Estimated by a model fitted to DFT

diamond, interstitial N and Si at a site normally held by C side by side | ML-estimated HSE06 | binding energy (positive if they attract) (Si_C(0) + N_i(-1) → Si_C–N_i(-1)): 0.51 eV
rock-salt MgO, La on the Mg site next to a Fe interstitial | ML-estimated HSE06 | energy lowering upon pairing, La_Mg(+1) + Fe_i(+2) → La_Mg–Fe_i(+3): -0.85 eV
α-quartz SiO2 in P3221, S occupying one O site with Zn substituting for Si as its nearest neighbour | ML-predicted HSE06 | stabilization energy of the pair in S_O(+1) + Zn_Si(0) → S_O–Zn_Si(+1): 4.78 eV
4H-SiC in P63mc, As at a site normally held by Si adjacent to one Mg atom in place of a host C atom | ML-estimated HSE06 | energy released by the reaction As_Si(+1) + Mg_C(0) → As_Si–Mg_C(+1): 1.1 eV
wurtzite AlN in P63mc, nearest-neighbour configuration of the Y_Al substitutional defect and As occupying one N site | ML-predicted HSE06 | binding energy for As_N(+3) + Y_Al(+1) → As_N–Y_Al(+4): 0.96 eV
monoclinic ZrO2 in P21/c, interstitial Fe next to interstitial N | surrogate HSE06 | association energy for Fe_i(+2) + N_i(+2) → Fe_i–N_i(+4): -0.32 eV
monoclinic HfO2 in P21/c, 1NN complex of the Sn-on-Hf substitution with Se at a site normally held by O | estimated HSE06 | binding energy of the 0 complex: 0.61 eV
diamond cubic Si in Fd-3m, Li_i interstitial beside nitrogen at a silicon site | ML-HSE06 | charge-neutral pair binding energy: 1.45 eV
diamond-cubic Ge, Bi_Ge-Te_Ge complex | ML-HSE06 | complex binding energy with E_F at the conduction band's bottom: 0.33 eV
Hf0.5Zr0.5O2 in hafnia's polar orthorhombic form, with Hf and Zr in alternate (001) planes, Be_Zr substitutional defect and the C-on-O substitution on neighbouring sites | ML-HSE06 | energy lowering upon pairing, Be_Zr(-2) + C_O(-2) → Be_Zr–C_O(-4): -0.62 eV
bixbyite In2O3 in Ia-3, vacancy on the In sublattice immediately neighbouring Ba occupying one In site | surrogate HSE06 | stabilization energy of the pair in Ba_In(-1) + v_In(+1) → Ba_In–v_In(0): 2.02 eV
beta-Ga2O3 in C2/m, P_O-Ga_i pair | ML-predicted HSE06 | E_B (neutral): 2.71 eV
wurtzite ZnO, vacancy on the zinc site next to interstitial chlorine | estimated HSE06 | pair binding energy (v_Zn(0) + Cl_i(+1) → v_Zn–Cl_i(+1)): 2 eV
wurtzite GaN in P63mc, nearest-neighbor pair of an extra, interstitial F atom and an extra, interstitial Cu atom | estimated HSE06 | binding energy (positive if they attract) (Fermi level at the conduction band's bottom): 0.83 eV
quartz-type GeO2, Li_Ge-S_O pair | ML-predicted HSE06 | binding energy (positive if they attract) (between neutral defects): 4.14 eV
zinc-blende GaAs, first-neighbour pair formed by one K atom in place of a host Ga atom and substitutional As on the Ga site | estimated HSE06 | binding energy (Fermi level at the valence band's top): 0.67 eV